Estimates, from a fitted model

For each compound: ML-estimated band gap [electron volts]; ML-estimated volume per atom [Å³]; ML-estimated thermal conductivity [W/(cm K)]; ML-estimated static dielectric constant
Ba2Mg0.4Cd0.6Te3 is 2.18, 36.5, 0.0071, 13.3
C0.98Hg0.02O2 is 6.95, 14.28, 0.054, 2.44
Tl6ZnTe2O10 is 2.65, 17.01, 0.0088, 20.9
Cs3Sb2Br7.81I1.19 is 2.37, 39.2, 0.00276, 15.0
Sb4H2SeO10 (Pca21, no. 29) is 2.95, 13.15, 0.0170, 12.9
SbHgAsSe (R3m, no. 160) is 0.49, 26.3, 0.0085, 30.4
Sn0.98Ge0.02O2 is 3.80, 11.75, 0.63, 12.7
AlLaCaS4 is 3.49, 23.1, 0.0128, 14.1
Tl2Sn0.04Te0.96I6 is 1.43, 40.3, 0.00435, 14.4
Pr0.92Tb0.08C5O8 is 4.41, 14.95, 0.0311, 4.77
NaIn3S4.99Co0.01 is 2.23, 21.4, 0.0162, 17.4
In0.77Ga0.23As0.56Sb0.44 is 0.28, 29.3, 0.0441, 15.7
Cd0.86Cu0.14Cr2S4 is 1.53, 18.95, 0.0357, 10.8
Mo4KO8 is 0.60, 12.02, 0.0415, 16.1
Rb0.04Li0.96FeO3 is 0.91, 9.59, 0.0446, 19.2
Ho2MnSb5Te3P is 0.16, 27.2, 0.0082, 27.9
As2PbSe6 is 1.27, 26.4, 0.0080, 26.7
Ca3.47Ho0.53Bi3 is 0.32, 31.6, 0.0097, 19.6
Na2In2N2.4Hf0.6 is 1.31, 15.93, 0.0398, 18.6
AgAlP3 is 1.20, 18.66, 0.0240, 16.5
Ag0.95Cu0.05Br (P6mm, no. 183) is 2.54, 25.2, 0.00438, 10.9
Zn0.5S0.55Ga0.5P0.45 is 2.63, 20.0, 0.124, 10.0
Sr2La0.25In0.75Ag5S6 is 1.86, 22.3, 0.00435, 13.6
Al0.58Ga0.42N (F-43m, no. 216) is 4.63, 10.87, 0.444, 8.9
HoLiO2 is 6.10, 12.88, 0.0490, 12.8
Cd3Gd2V4S16 is 1.56, 22.5, 0.0105, 12.4
AgCeS3Sr is 2.11, 23.9, 0.0111, 14.4
ZnS0.8O0.2 is 3.09, 18.10, 0.058, 8.8
Nb2CdO6 is 3.71, 12.17, 0.0270, 25.4
Li2Se0.08S0.92 is 4.13, 15.78, 0.071, 7.7
Cs0.08Rb0.92I is 5.79, 49.5, 0.0134, 4.92
CsPb0.8Sn0.2I3 is 1.51, 46.4, 0.00250, 25.4